Estimates for ideal, clean interfaces

1. film of YSb(100) on VB₂(101̄2): ML-estimated r2SCAN+rVV10 W_sep 2.5 J m⁻²
2. film of Cu₃Au(100) on PbCl₂(001): ML-estimated r2SCAN+rVV10 (remark: this method failed a lab check: work of separation) W_sep 0.8 J m⁻²
3. film of Ir₂P(111) on PrB₆(111): ML-estimated r2SCAN+rVV10 W_sep 2.6 J m⁻²
4. film of Ti₅Te₄(100) on ZrRu(100): ML-estimated r2SCAN+rVV10 W_sep 2.6 J m⁻²
5. film of Ta₃B₂(110) on TaB(001): ML-estimated r2SCAN+rVV10 W_sep 6.1 J m⁻²
6. Pm-3n Mo3Ga(110) on Fddd Sc2Te3(001): ML-estimated r2SCAN+rVV10 (remark: this method failed a lab check: work of separation) W_sep 1.9 J m⁻²
7. Fm-3m TaN(100) on I-42d CdSnP2(101): ML-estimated r2SCAN+rVV10 (remark: this method failed a lab check: work of separation) W_sep 1.3 J m⁻²
8. film of NiMnSb(110) on CoCr₂O₄(110): ML-estimated r2SCAN+rVV10 (remark: this method failed a lab check: work of separation) W_sep 2.3 J m⁻²
9. film of YPt₃(111) on V₃Sn(100): ML-estimated r2SCAN+rVV10 W_sep 3.7 J m⁻²
10. film of FeNi(001) on BaNbO₃(110): ML-estimated r2SCAN+rVV10 W_sep 2 J m⁻²
11. film of Al(100) on LaMg₂(100): ML-estimated r2SCAN+rVV10 W_sep 2.1 J m⁻²
12. film of CoPt(100) on VN(100): ML-estimated r2SCAN+rVV10 W_sep 3.1 J m⁻²
13. film of Cu₆Sn₅(100) on Cd(101̄1): ML-estimated r2SCAN+rVV10 W_sep 1.5 J m⁻²
14. film of ZnV₂O₆(201) on AgScSe₂(101̄0): ML-estimated r2SCAN+rVV10 W_sep 0.8 J m⁻²
15. film of SrCN₂(011̄2) on InGaP₂(100) [zincblende (110)]: ML-estimated r2SCAN+rVV10 W_sep 1 J m⁻²
16. film of Ti₂GaN(0001) on Be(101̄0): ML-estimated r2SCAN+rVV10 W_sep 4.6 J m⁻²